Compound	Symmetry	Theory	Long-wavelength birefringence
CsNiRhF6	Imma	ML-r²SCAN shifted to the HSE06 gap	0.06